Machine-learning estimates, not calculations

Within ML-predicted r2SCAN+rVV10, the ZrMo2 (111)/Mo (111) interface is found to have a work of separation per unit area of 5.06 J/m².
the Nb3Ge (100)/SnO2 (110) interface was studied in ML-predicted r2SCAN+rVV10 (remark: this method failed a lab check: work of separation), where its work of separation per unit area equals 2.78 J/m².
Fd-3m LuIr2(111) on F-43m InSb(110) was studied in ML-predicted r2SCAN+rVV10 (remark: this method failed a lab check: work of separation), where its work of separation per unit area equals 2.12 J/m².
Within ML-predicted r2SCAN+rVV10, the As2O5 (101)/InF3 (0001) interface is found to have a work of separation per unit area of 0.56 J/m².
Within ML-predicted r2SCAN+rVV10, Ccce AuSn4(010) on Pm-3n Cr3Si(110) is found to have a work of separation per unit area of 3.06 J/m².
Ag(001) on VN(110) (rock salt structure) was studied in ML-predicted r2SCAN+rVV10 (remark: this method has passed no lab check, and failed one on pairs that react), where its interface separation energy equals 1.97 J/m².
Within ML-predicted r2SCAN+rVV10, the YCu5 (10-10)/ScAl3 (111) interface is found to have a work of separation per unit area of 2.65 J/m².
P6/mmm YCo5(10-10) on P63/mmc Ru(10-10) was studied in ML-predicted r2SCAN+rVV10, where its work of separation per unit area equals 4.5 J/m².
the ZrRh3 (100)/GaP (100) interface was studied in ML-predicted r2SCAN+rVV10 (remark: this method failed a lab check: work of separation), where its work of separation per unit area equals 4.12 J/m².
the Pt3Te4 (0001)/Cu2O (111) interface was studied in ML-predicted r2SCAN+rVV10 (remark: this method failed a lab check: work of separation), where its work of separation per unit area equals 0.89 J/m².
Within ML-predicted r2SCAN+rVV10, P6/mmm FeSn(10-10) on Pm-3m LuPd(100) is found to have a work of separation per unit area of 2.96 J/m².
Within ML-predicted r2SCAN+rVV10, the Mo2N (101)/V2B3 (111) interface is found to have a work of separation per unit area of 4.66 J/m².
Within ML-predicted r2SCAN+rVV10, Pnnm Ti2Se(010) on R-3m PtTe(0001) is found to have a work of separation per unit area of 1.65 J/m².
the Mo2GaC (0001)/NdGa2 (0001) interface was studied in ML-predicted r2SCAN+rVV10, where its work of separation per unit area equals 3.74 J/m².
Within ML-predicted r2SCAN+rVV10, the HgCdO2 (100)/MnF2 (110) interface is found to have a work of separation per unit area of 0.75 J/m².
Within ML-predicted r2SCAN+rVV10, Ce (001) bonded to Sr-terminated SrMoO3 (001) (remark: this method has passed no lab check, and failed one on pairs that react) is found to have an interface separation energy of 1.38 J/m².
the YAg (110)/TiO2 (112) [I41/amd] interface was studied in ML-predicted r2SCAN+rVV10 (remark: this method failed a lab check: work of separation), where its work of separation per unit area equals 1.95 J/m².
the Cu3Au (100)/Th3Sb4 (110) interface was studied in ML-predicted r2SCAN+rVV10 (remark: this method failed a lab check: work of separation), where its work of separation per unit area equals 2.35 J/m².
Within ML-predicted r2SCAN+rVV10, the Y2BiO2 (001)/tetragonal BaTiO3 (100) interface (remark: this method failed a lab check: work of separation) is found to have a work of separation per unit area of 2.79 J/m².
Pm-3m FeNi3(110) on Pnnm PtGe2(010) was studied in ML-predicted r2SCAN+rVV10, where its work of separation per unit area equals 3.12 J/m².
Ag(111) on Sr-ended SrMoO3(001) (cubic perovskite structure) was studied in ML-predicted r2SCAN+rVV10 (remark: this method has passed no lab check, and failed one on pairs that react), where its interface separation energy equals 1.06 J/m².
Within ML-predicted r2SCAN+rVV10, P4/mbm Mo3B2(110) on P6/mmm TiB2(10-11) is found to have a work of separation per unit area of 5.9 J/m².
the PdTe (10-10)/MnSb (10-10) interface was studied in ML-predicted r2SCAN+rVV10, where its work of separation per unit area equals 1.6 J/m².
Within ML-predicted r2SCAN+rVV10, the Hf (10-11)/SiS2 (010) interface (remark: this method failed a lab check: work of separation) is found to have a work of separation per unit area of 1.72 J/m².
Within ML-predicted r2SCAN+rVV10, the Bi (0001)/Pr2O2Te (101) interface (remark: this method failed a lab check: work of separation) is found to have a work of separation per unit area of 0.43 J/m².
the BaZrN2 (001)/Cu3TaSe4 (100) interface was studied in ML-predicted r2SCAN+rVV10, where its work of separation per unit area equals 1.26 J/m².
Within ML-predicted r2SCAN+rVV10, I4/mcm Hf2Ge(112) on Fm-3m HfO2(111) (remark: this method failed a lab check: work of separation) is found to have a work of separation per unit area of 1.65 J/m².
Within ML-predicted r2SCAN+rVV10, the Zr (10-10)/Ca2ZnN2 (110) interface (remark: this method failed a lab check: work of separation) is found to have a work of separation per unit area of 2.49 J/m².
Within ML-predicted r2SCAN+rVV10, Au (001) bonded to corundum-type Ga2O3 (11−20) (remark: this method failed a lab check: a work of adhesion's change between two substrates) is found to have an interface separation energy of 0.88 J/m².
the Ba2Nb5O9 (001)/Zn3P2 (001) interface was studied in ML-predicted r2SCAN+rVV10 (remark: this method failed a lab check: work of separation), where its work of separation per unit area equals 0.9 J/m².
the Rb2PtS2 (001)/SnO2 (110) interface was studied in ML-predicted r2SCAN+rVV10, where its work of separation per unit area equals 0.72 J/m².
the Bi2Te2Se (0001)/BaAgSb (0001) interface was studied in ML-predicted r2SCAN+rVV10, where its work of separation per unit area equals 0.46 J/m².